{"formula": "RhScO₃", "sg": "Cmcm, no. 63", "xc": "ML-r2SCAN", "hole mass [m_e]": 2.59}
{"formula": "(112̄)-oriented WN₂O₆ surface", "sg": "P2₁/c, no. 14", "case": "from the bulk band edges", "xc": "ML-HSE06", "ionization energy [eV]": 8.95}
{"formula": "glassy Si-La-Al-O (cation ratio Si:La:Al = 57:27:16)", "xc": "ML-r2SCAN", "remark": "a learned potential made the glass", "predicted gap with tail states [eV]": 4.46}
{"formula": "ReLi₅O₆", "sg": "C2/m, no. 12", "case": "Fe replacing Li (Fe_Li)", "xc": "ML-r2SCAN with HSE06 band edges", "remark": "further charges may be stable", "transition level above valence band (+1/0) [eV]": 3.24}
{"formula": "Ti₄P₃/SiGe (110) interface", "xc": "ML-r2SCAN", "interface energy [J/m²]": 1.19}
{"formula": "(111)-oriented Sr₂BaSi₃O₉ surface", "sg": "P1̄, no. 2", "case": "from the bulk band edges", "xc": "ML-r2SCAN", "ionization energy [eV]": 5.89}
{"formula": "(112)-oriented Pt₆PdTa surface", "sg": "P4/mmm, no. 123", "xc": "ML-RPBE", "adsorption energy of C by RPBE [eV]": 2.29}
{"formula": "AlGeSe₃", "sg": "R3̄, no. 148", "xc": "ML-r2SCAN+rVV10", "shear modulus [GPa]": 21.9}
{"formula": "crystalline Zr₃TiN₄ deposited on hafnium silicate, with 4.5 interfacial O atoms per nm²", "xc": "ML-r2SCAN", "remark": "a learned potential made the glass", "unrelaxed work of separation [J/m²]": 3.32}
{"formula": "LaB₂O₄F", "sg": "Pbca, no. 61", "case": "at 300 K", "xc": "ML-r2SCAN", "isotopically pure lattice thermal conductivity [W/(m K)]": 2.15}
{"formula": "film of rhombohedral nickel subsulfide (011̄2) on tetragonal silver hexafluorotantalate (001)", "xc": "ML-r2SCAN+rVV10 with HSE06 band edges", "remark": "this method failed a lab check", "electron barrier [eV]": 2.11}
{"formula": "gadolinium disilicide/zinc oxide (0001) interface", "xc": "ML-r2SCAN with HSE06 band edges", "remark": "this method failed a lab check; 4f levels left out", "electron barrier [eV]": -0.70}
{"formula": "CuGaAlSe₂S₂", "sg": "R3m, no. 160", "xc": "ML-r2SCAN+U", "predicted band gap [eV]": 0.00}
{"formula": "Tl2KBa2Sn2O8(AsO4)", "sg": "P-1", "xc": "ML-r2SCAN", "remark": "without LO-TO splitting", "highest zone-center phonon frequency [cm-1]": 801}
{"formula": "tetragonal Bi₂OS₂ (001) on a trigonal tin disulfide (0001) substrate", "xc": "ML-r2SCAN+rVV10 with HSE06 band edges", "valence offset (film less substrate) [eV]": 1.69}
{"formula": "Cs4ThZrU2S12", "sg": "Fm-3m", "xc": "ML-r2SCAN+rVV10", "hole mass [m_e]": 0.85}